Neural-network predictions for real and hypothetical materials:

Formula & Symmetry & Theory & K$_{0}$ [GPa] \\
\hline
CaBe4CN2 & R-3m & ML-r2SCAN meta-GGA & 172 \\
ZnAs4Pd & P41212 & ML-r2SCAN meta-GGA & 78 \\
CuHfGaO$_{4}$ & Cmc2$_{1}$ & ML-r²SCAN+U & 151 \\
LiHF2 & I4/mcm & ML-r2SCAN meta-GGA & 50 \\
MnCuGa & P42/mmc & ML-r2SCAN meta-GGA & 104 \\
GdNiAl$_{4}$ & Cmcm & ML-r2SCAN meta-GGA & 99 \\
Ba$_{2}$NiRuSi$_{2}$ & I4/mmm & ML-r²SCAN+rVV10 & 32 \\
Hf$_{4}$CoPd$_{5}$Sn$_{4}$ & P$\bar{4}$2m & ML-r2SCAN meta-GGA & 143 \\
LiCuSbSe$_{3}$ & P1 & ML-r²SCAN+rVV10 & 30 \\
Ca$_{2}$Gd$_{9}$Zr$_{5}$O$_{5}$ & Cm & ML-r²SCAN+rVV10 & 72 \\
TaCo$_{3}$Ni$_{3}$Ag & I422 & ML-r2SCAN meta-GGA & 194 \\
ordered MnFeSi$_{0.5}$Ge$_{0.5}$W & I4mm & ML-r2SCAN meta-GGA & 223 \\
CuFe$_{5}$Ge$_{2}$ & Immm & ML-r2SCAN meta-GGA & 146 \\
Ba7MoBi2O2 & I4/mmm & ML-r²SCAN+rVV10 & 37 \\
BiCuW$_{2}$O$_{8}$ & P$\bar{1}$ & ML-r²SCAN+rVV10 & 97 \\
CsNpBS$_{4}$ & P2$_{1}$/m & ML-r2SCAN meta-GGA & 28 \\